Rough figures, taken from calculations and perturbed at random

When the 0 state of interstitial O in zinc-blende GaP is calculated with approximate HSE06, the kinetic barrier to long-range diffusion (in all three dimensions) is 2.84 eV.

When the +5 state of Ta on interstitial sites in hexagonal La2O3 is calculated with approximate HSE06, the migration energy (within the (0 0 1) plane) is 1.45 eV.

We ran approximate HSE06 on copper migration by the interstitial mechanism in SiGe (F-43m) (ordered zinc-blende, charge +1) (remark: The lowest form's or the saddle's largest moves, in the smaller cell and then in HSE06, add up to over 0.8 Å, so HSE06's value is less sure) and found that its hopping barrier for long-range diffusion (in all three dimensions) is 0.61 eV.

When the +4 state of interstitial Hf atoms in ZnO (wurtzite) is calculated with approximate HSE06, the kinetic barrier to long-range diffusion (within the (0 0 1) plane) is 1.86 eV.

When the +2 state of diffusing Pd interstitials in YF3 (orthorhombic, unpaired electrons: 2) is calculated with approximate HSE06 (remark: If the spin changes on the way, to 0 unpaired electrons, the barrier in HSE06 could be as low as 1.63 eV), the activation energy for migration (along [0 1 0]) is 1.43 eV.

When migration of the vanadium interstitial in rhombohedral LaAlO3 (+2 charge state, unpaired electrons: 3) is calculated with approximate r2SCAN, the migration energy along [1 2 -1] is 0.8 eV.

We ran approximate r2SCAN on Ga(i) [+1] in zinc-blende ZnTe and found that its migration enthalpy (in all three dimensions) is 1.46 eV.

When Cl_int in the +1 charge state in SnO2 (rutile) is calculated with approximate r2SCAN, the migration barrier (along [0 0 1]) is 0.7 eV.

We ran approximate r2SCAN on interstitially diffusing He with charge 0 in HfSiO4 (zircon-type) and found that its diffusion barrier (along [0 0 1]) is 0.1 eV.

We ran approximate r2SCAN on interstitial Zr in charge state +1 in zinc-blende AlAs (unpaired electrons: 3) (remark: If the spin changes on the way, to 1 unpaired electrons, the barrier in r2SCAN could be as low as 1.82 eV) and found that its activation energy for migration (in all three dimensions) is 2.14 eV.

When Cr in interstitial configuration in charge state +3 in rutile TiO2 (unpaired electrons: 3) is calculated with approximate r2SCAN (remark: By the program's test, r2SCAN's top is a crossing of two electronic states, and not a smooth saddle), the migration energy (along [0 0 1]) is 2.21 eV.

When Sn(i)(+4) in GeO2 (α-quartz) is calculated with approximate HSE06 (remark: r2SCAN's barrier changed by -0.35 eV from the smaller supercell to the larger, so it may not be converged in the cell's size), the diffusion barrier (along [0 0 1]) is 0.61 eV.

When the N_As-V_As pair, q = -1 in GaAs (F-43m) (zinc-blende) is calculated with approximate r2SCAN (remark: The lowest form's or the saddle's largest moves, in the smaller cell and then in HSE06, add up to over 0.8 Å, so HSE06's value is less sure), the long-range migration barrier (in all three dimensions) is 2.1 eV.

We ran approximate r²SCAN on vanadium migration by the interstitial mechanism in InGaAs2 (P-4m2) (ordered zinc-blende, charge +2, unpaired electrons: 3) and found that its migration barrier in the (0 0 1) plane is 0.66 eV.

When interstitial zirconium diffusion in Y3Al5O12 (Ia-3d) (garnet, charge +4) is calculated with approximate r2SCAN (remark: In r2SCAN a form with the displaced host atom further from the guest, or the host further rearranged, lies up to 0.2 eV below the lowest compact form), the kinetic barrier to long-range diffusion (in all three dimensions) is 2.16 eV.

We ran approximate r2SCAN on vacancy-mediated Zn diffusion in Mo (Im-3m) (bcc, on Mo's site, paired with a vacancy of Mo) and found that its long-range migration barrier (in all three dimensions) is 1.69 eV.